Machine-learning estimates (not calculations).

Compound	Space group	Case	Theory	Heat of solution from its element [eV]
bismuth	R3̄m	isolated W impurity	ML-r²SCAN+rVV10	3.96